Machine-learning estimates, not calculations

Crystal	Symmetry	Case	Theory	Remark	Result
wurtzite GaN	-	1NN complex of the Y_Ga substitutional defect with Fe substituting for Ga	ML-HSE06	-	binding energy (positive if they attract) (Fe_Ga(0) + Y_Ga(0) → Fe_Ga–Y_Ga(0)) 0.07 eV
α-Al2O3	-	tin on the aluminum site beside phosphorus on the aluminum site	ML-estimated HSE06	-	binding energy of the complex formed via P_Al(+2) + Sn_Al(+1) → P_Al–Sn_Al(+3) -0.76 eV
monoclinic HfO2	-	Cu on Hf's site next to O on Hf's site	ML-HSE06	shallow levels aren't counted	energy of the -4/-5 transition above the valence band top 3.98 eV
bixbyite In2O3	Ia-3	Sn_In substitutional defect and one P atom in place of a host In atom on neighbouring sites	ML-predicted HSE06	-	binding energy (positive if they attract) (P_In(+2) + Sn_In(+1) → P_In–Sn_In(+3)) -0.4 eV
Si-I	-	interstitial Co atom and a single H interstitial on neighbouring sites	estimated HSE06	shallow levels aren't counted	ε(+2/0) − E_V 0.06 eV
rutile SnO2	-	W replacing a Sn atom beside P at an O site	surrogate HSE06	-	energy gain upon P_O(+5) + W_Sn(+2) → P_O–W_Sn(+7) -2.49 eV
monoclinic ZrO2	-	N_O-O_i complex	surrogate HSE06	-	binding energy (positive if they attract) (between neutral defects) 1.33 eV
cubic Y2O3	Ia-3	complex of a Nb_Y substitution and an O atom at an interstitial site	estimated HSE06	-	equilibrium binding energy at the conduction band's bottom 0.23 eV